Estimates, from a fitted model

Columns: ML-estimated transverse sound velocity [km/s]; ML-estimated linear thermal expansion coefficient [10⁻⁶/K]; ML-estimated tensile modulus [GPa]
KTe4As: 1.32 27.9 20.7
Sr(HO)2: 2.54 14.1 48.4
PrV2TmO8: 2.96 4.6 125
Cu2Ga0.02Ge0.98Se3: 2.06 9.5 58
Nb3SiS6: 3.48 11.1 128
Zn2SnH2S5 (Imm2): 2.25 10.8 43.0
BiCs: 1.09 33.4 16.6
Al4S3 (Pnnm): 3.79 11.4 83
Al0.95P0.05: 3.53 19.9 94
ZrAlGe: 3.49 10.9 178
ErMo2: 2.19 7.6 134
BaMn0.2Fe1.8As2: 2.45 14.2 95
CuAsSeO: 2.21 17.5 75
Ge0.87Be0.01Mn0.04Sb0.08Te: 1.82 14.5 49.1
Ba0.92Ni4Sb4.86Si7.14 (Im-3): 3.05 11.6 138
Pb0.9Ga0.1: 0.90 26.8 26.2